Neural-network predictions for known or invented materials (not calculations):

We ran ML-r²SCAN on PtGe3P2 (space group P1) and found that its T_Debye is 413 K.